All values below are estimates from a machine-learned model of what the named method would give, not calculations or measurements. Some random noise has been added.

For HfO2(210) (polar orthorhombic hafnia structure) coated with Y(0001), with 9.6e14 Mn atoms per square centimetre at the boundary (remark: this method failed a lab check: a work of adhesion's change between two substrates), we find the ML-r2SCAN+rVV10 relaxed interfacial work of separation to be about 2.00 J/m².
For the relaxed interfacial work of separation of the Au(111)/Ta-ended Ta2N(0001) (ε-Fe2N structure) boundary decorated with 8.3 H atoms per square nanometre (remark: not checked against measurements), ML-r2SCAN yields about 2.1 J/m2.
For the W(110)-on-rock salt-type TiC(001) interface carrying H at an areal density of 3.6 nm^-2 (remark: not checked against measurements), the work of separation (relaxed, with the impurity staying on whichever surface gives the lower energy) at the ML-r2SCAN level of theory is 3.20 J/m².
Within ML-r2SCAN, the impurity-modified work of separation for the Al(111)/Ti-ended aluminium diboride-type TiB2(0001) stack with 5.4e14 atoms/cm² of Cr between the layers (remark: not checked against measurements) comes to 4.2 J/m2.
Our ML-r2SCAN+rVV10 estimate of the work of separation for the interface between Bi(0001) and Ti-ended TiB2(0001) (aluminium diboride structure) containing C at 2.29 monolayer coverage (remark: this method has passed no lab check, and failed one on pairs that react) is about 0.9 J/m².
The table lists the ML-r2SCAN+rVV10 relaxed separation work for the In(101)/Al-ended V2AlC(0001) (211 MAX structure) stack with 4.6e14 atoms/cm² of B between the layers (remark: this method has passed no lab check, and failed one on pairs that react) as 1.4 J/m².
ML-r2SCAN+rVV10 | Sn(100) on anti-anatase-type Mo2N(100) with P at 1.20 monolayer coverage trapped beneath the film (remark: this method has passed no lab check, and failed one on pairs that react) | film-substrate work of separation (including relaxation, with the impurity remaining on the surface where it is more stable) | 0.7 J/m2
For reference, the ML-r2SCAN+rVV10 relaxed work of separation (cost per unit area of detaching the film, with the impurity on the more favourable face) for the interface between Pt(111) and Al2SiO5(001) (andalusite structure) containing 9.0 atoms of F per square nanometre (remark: this method failed a lab check: a work of adhesion's change between two substrates) is 1.7 J/m2.
